Estimated by a model fitted to DFT

- Pm-3m NbIr3(100) on Fd-3m TiW(100) [bcc (100)]: estimated r²SCAN+rVV10 work of separation 5.44 J/m²
- hexagonal VP (10-10)/cubic CdTe (110): estimated r²SCAN+rVV10 (remark: this method failed a lab check: work of separation) work of separation 0.54 J/m²
- face-centered cubic Au (100)/cubic ScPtSb (100): estimated r²SCAN+rVV10 (remark: this method failed a lab check: work of separation) work of separation 2.25 J/m²
- rhombohedral RbNdO2 (0001)/hexagonal ZnS (10-10) [4H polytype]: estimated r²SCAN+rVV10 work of separation 0.46 J/m²
- H-phase Ti2AlN (0001)/Mn5Si3-type Ti5Si3 (10-10): estimated r²SCAN+rVV10 work of separation 4.71 J/m²
- Ca(001) on NaF(110) (rock salt structure): estimated r²SCAN+rVV10 (remark: this method failed a lab check: a work of adhesion's change between two substrates) work of separation 0.71 J/m²
- hexagonal VP (10-10)/body-centered cubic Mo (110): estimated r²SCAN+rVV10 work of separation 3.99 J/m²
- R-3c InF3(10-14) on Fd-3m Gd2Sn2O7(110): estimated r²SCAN+rVV10 work of separation 2.02 J/m²
- tetragonal Pt2Si (112)/MgCu2-type HfMo2 (100): estimated r²SCAN+rVV10 work of separation 4.53 J/m²
- Pm-3m HoRh(110) on Pm-3m LuPd(111): estimated r²SCAN+rVV10 work of separation 2.6 J/m²
- cubic TiC (100)/hexagonal PtSn (10-11): estimated r²SCAN+rVV10 work of separation 2.23 J/m²
- tetragonal PbClF (001)/cubic MgS (100): estimated r²SCAN+rVV10 work of separation 0.28 J/m²
- hexagonal CuS (0001)/tetragonal FePt (001): estimated r²SCAN+rVV10 work of separation 4.18 J/m²
- orthorhombic Pt2Ge3 (100)/rhombohedral NaHoS2 (0001): estimated r²SCAN+rVV10 (remark: this method failed a lab check: work of separation) work of separation 0.82 J/m²
- Pm-3n Nb3Sn(100) on I41/a CaWO4(001): estimated r²SCAN+rVV10 (remark: this method failed a lab check: work of separation) work of separation 1.73 J/m²
- P63/mmc Mo2GaC(0001) on Im-3m Cs(111): estimated r²SCAN+rVV10 work of separation 0.81 J/m²
- Ir (111) in contact with BeAl2O4 (101): estimated r²SCAN+rVV10 (remark: this method failed a lab check: a work of adhesion's change between two substrates) work of separation 1.27 J/m²
- I4/mmm TiH2(101) on P63/mmc Ta4AlC3(0001): estimated r²SCAN+rVV10 work of separation 4.19 J/m²
- face-centered cubic Au (111)/orthorhombic FeSe2 (010): estimated r²SCAN+rVV10 (remark: this method failed a lab check: work of separation) work of separation 1.07 J/m²
- half-Heusler YPtSb (100)/cubic Mg2Ge (110): estimated r²SCAN+rVV10 work of separation 1.46 J/m²
- monoclinic CuAl (001)/hexagonal Re (10-11): estimated r²SCAN+rVV10 work of separation 4.16 J/m²
- cubic RuAl (111)/rhombohedral Ti2O3 (0001): estimated r²SCAN+rVV10 work of separation 3.16 J/m²
- Pmmn Ag3Sn(100) on Cmcm CaSO4(100): estimated r²SCAN+rVV10 (remark: this method failed a lab check: work of separation) work of separation 0.39 J/m²
- I-43d Y2C3(110) on P63/mmc Zn(0001): estimated r²SCAN+rVV10 work of separation 1.81 J/m²